Calculated results with some random noise added

1. baddeleyite-type HfO2, W–H complex (W_Hf–H_i): approximate DFT-HSE06 transition level above valence band (+3/+2) 2.74 eV